Machine-learning estimates, not calculations

According to ML-r2SCAN+rVV10, cubic cesium hydride (100)/cubic cesium hexafluorogermanate (111) has a separation work of 0.21 J m⁻².
At the ML-r2SCAN+rVV10 level, orthorhombic CsCuO(100)/t-ZrO2(001) shows a separation work of 1 J m⁻².
According to ML-r2SCAN+rVV10, I4/m Zr5Te4(110) on R-3m TlBiS2(01-12) (remark: this method failed a lab check: work of separation) has a separation work of 0.67 J m⁻².
At the ML-r2SCAN+rVV10 level, tetragonal CoGa3(111)/cubic MgPd(111) shows a separation work of 2.93 J m⁻².
According to ML-r2SCAN+rVV10, hexagonal hafnium(10-11)/tetragonal V3B2(201) has a separation work of 4.58 J m⁻².
According to ML-r2SCAN+rVV10, trigonal silver subfluoride (01-11)/enargite-type copper selenophosphate (010) (remark: this method failed a lab check: work of separation) has a separation work of 0.78 J m⁻².
According to ML-r2SCAN+rVV10, Co(0001) on TeO2(101) (paratellurite structure) (remark: this method failed a lab check: a work of adhesion's change between two substrates) has an ideal work of separation (W_sep) of 1.36 J m⁻².
According to ML-r2SCAN+rVV10, CsCl-type ErMg(110)/ε-Ni3N(10-11) has a separation work of 3.97 J m⁻².
At the ML-r2SCAN+rVV10 level, monoclinic Mg3P2O8(011)/hexagonal aluminum nitride (11-20) shows a separation work of 0.99 J m⁻².
At the ML-r2SCAN+rVV10 level, cubic potassium magnesium fluoride (110)/tetragonal terbium oxytelluride (103) shows a separation work of 0.93 J m⁻².
At the ML-r2SCAN+rVV10 level, hexagonal carbon(0001)/cubic cadmium sulfide (111)A (remark: this method failed a lab check: work of separation) shows a separation work of 0.35 J m⁻².
At the ML-r2SCAN+rVV10 level, orthorhombic Hf3AlN(001)/cubic magnesium silicide (110) (remark: this method failed a lab check: work of separation) shows a separation work of 2.06 J m⁻².
At the ML-r2SCAN+rVV10 level, Pm-3m ScAl3(110) on P63/mmc Hf(10-11) shows a separation work of 3.42 J m⁻².
According to ML-r2SCAN+rVV10, FeB-type zirconium monogermanide (001)/trigonal lanthanum oxide (01-11) (remark: this method failed a lab check: work of separation) has a separation work of 1.68 J m⁻².
According to ML-r2SCAN+rVV10, the interface between nickel(001) and palladium silicide (0001) (Fe2P type) (remark: this method has passed no lab check, and failed one on pairs that react) has an ideal work of separation (W_sep) of 3.52 J m⁻².
At the ML-r2SCAN+rVV10 level, P21212 Pd7Se4(010) on Pnma IrSi(011) shows a separation work of 2.59 J m⁻².
At the ML-r2SCAN+rVV10 level, cubic LaZn(110)/trigonal Ni2In3(0001) shows a separation work of 2.33 J m⁻².
At the ML-r2SCAN+rVV10 level, Im-3m W(110) on Pm-3m TiRu(110) shows a separation work of 6.47 J m⁻².
According to ML-r2SCAN+rVV10, face-centered cubic palladium(100)/orthorhombic Gd3GaO6(110) (remark: this method failed a lab check: work of separation) has a separation work of 1.6 J m⁻².
According to ML-r2SCAN+rVV10, I-42m Zr3GeO8(001) on Fm-3m SrCl2(110) has a separation work of 0.59 J m⁻².
At the ML-r2SCAN+rVV10 level, hexagonal cadmium sulfide (11-20)/cubic cesium lead fluoride (110) shows a separation work of 0.41 J m⁻².
According to ML-r2SCAN+rVV10, cubic SrTl(100)/orthorhombic BaPd(010) has a separation work of 1.16 J m⁻².
According to ML-r2SCAN+rVV10, B2 LiTl(110)/rhombohedral PdCoO2(0001) has a separation work of 3.37 J m⁻².
At the ML-r2SCAN+rVV10 level, P63/mmc NiAs(10-10) on Pnma ZrGe(001) shows a separation work of 1.59 J m⁻².
According to ML-r2SCAN+rVV10, rutile-type ruthenium dioxide (100)/tetragonal lanthanum copper oxysulfide (101) (remark: this method failed a lab check: work of separation) has a separation work of 1.76 J m⁻².
At the ML-r2SCAN+rVV10 level, columbite-type calcium metaniobate (100)/orthorhombic AlInN2(100) [wurtzite (11-20)] shows a separation work of 1.09 J m⁻².
According to ML-r2SCAN+rVV10, Cmc21 MoP2(010) on Pna21 MgGeN2(100) (remark: this method failed a lab check: work of separation) has a separation work of 2.33 J m⁻².
According to ML-r2SCAN+rVV10, hexagonal Mo2GaC(10-12)/orthorhombic dicalcium silicide (100) (remark: this method failed a lab check: work of separation) has a separation work of 1.94 J m⁻².
At the ML-r2SCAN+rVV10 level, CaCu5-type ThIr5(0001)/cubic TbHg(111) shows a separation work of 4.72 J m⁻².
According to ML-r2SCAN+rVV10, hexagonal barium nickelate (11-20)/trigonal beryllium fluoride (10-10) has a separation work of 1.46 J m⁻².
At the ML-r2SCAN+rVV10 level, the interface between lead(111) and BaO-terminated barium titanate (001) (cubic perovskite type) (remark: this method failed a lab check: a work of adhesion's change between two substrates) shows an ideal work of separation (W_sep) of 0.42 J m⁻².
At the ML-r2SCAN+rVV10 level, face-centered cubic gold(110)/trigonal titanium ditelluride (0001) shows a separation work of 1 J m⁻².